- γ′-Cu3Al(100) grown on hexagonal MgTe(10-10): ML-r2SCAN+rVV10 (remark: this method failed a lab check) ideal work of separation (W_sep) 0.83 J/m^2
- I4/mmm TiH2(112) on Pm-3m BaSnO3(100): ML-r2SCAN+rVV10 (remark: this method failed a lab check) ideal work of separation (W_sep) 2.52 J/m^2